These calculated values have been blurred a little, so none is exact

m-HfO2, F atom occupying an O site; approximate HSE06; 0/-1 thermodynamic level (from VBM) 5.74 eV